Estimates, from a fitted model

Recall that the ML-estimated work function of BiCsCu2S3 is 3.8 eV.
Recall that the ML-estimated work function of GeS2Pb is 4.2 eV.
Recall that the ML-estimated work function of RuSi2 is 5.5 eV.